Machine-learning estimates for possibly hypothetical materials

a-In0.87Sn0.07W0.06O1.625
functional: ML-r2SCAN+rVV10
remark: a learned potential made the glass
formation energy: -1.82 eV/atom

Hf2Ti9NbAl2 (space group Immm), (011) surface
functional: an ML model of the study of adsorption in HSE06+D4 (starting from r2SCAN's structures)
adsorption energy of OH by HSE06+D4: -2.59 eV

β-Ga1.25Al0.75O3–β-AlGa0.5In0.5O3 heterointerface, (010) orientation, at the in-plane lattice constant of β-Al0.75In0.25GaO3
functional: an ML model of a dielectric-dependent hybrid + spin-orbit coupling
remark: this method failed a lab check
hole barrier from the first layer into the second: 0.07 eV

Ga0.125In0.875Sb–InSb heterointerface, (001) orientation, at the in-plane lattice constant of InSb
functional: ML-HSE06 + spin-orbit coupling
remark: this method failed a lab check
electron barrier from the first layer into the second: 0.06 eV

Zr (space group P63/mmc), Ta at infinite dilution
functional: ML-r2SCAN meta-GGA
heat of solution from its element: 0.73 eV

crystalline Hf3TiN4 on amorphous HfO2 with 4.5 O/nm² between them
functional: ML-r2SCAN meta-GGA
remark: a learned potential made the glass; this method failed a lab check
effective work function: 4.09 eV

KSb0.75Ta0.25O3–SrSnO3 heterointerface, (001) orientation, at the in-plane lattice constant of SrZr0.25Sn0.75O3
functional: an ML model of a dielectric-dependent hybrid + spin-orbit coupling
remark: this method failed a lab check
hole barrier from the first layer into the second: 0.26 eV

NiPt3Al6 (space group P-3m1)
functional: ML-r2SCAN meta-GGA
plasma frequency: 5.79 eV

cubic Pt(111) on top of cubic LiI(110)
functional: ML-r2SCAN+rVV10 with HSE06 band edges
remark: this method failed a lab check
electron barrier: 2.93 eV

cubic SrTiO3(110) grown on tetragonal TeO2(110), lattice match 2
functional: ML-r2SCAN+rVV10
remark: this method failed a lab check
work of separation: 0.83 J/m²

C22H20CuN4O6 (space group P-1)
functional: ML-HSE06 hybrid DFT
electronic permittivity: 2.88

YbSc2Ge2 (space group I4/mmm)
functional: ML-r2SCAN meta-GGA
shear modulus: 42.0 GPa

HfTi5C4 (space group C2/m)
functional: ML-r2SCAN meta-GGA
shear modulus: 108 GPa

AgNb3O8 (space group C2/c), temperature: 300
functional: ML-r2SCAN meta-GGA
mean lattice thermal conductivity with one isotope of each element at 300 K by the Boltzmann equation in r2SCAN: 1.94 W/(m K)

monolayer MoSSe (S side down) on TiSe2
functional: ML-r2SCAN+rVV10
unrelaxed work of separation: 0.28 J/m²

YbOCl (space group P4/nmm)
functional: ML-r2SCAN meta-GGA
estimated band gap: 0.31 eV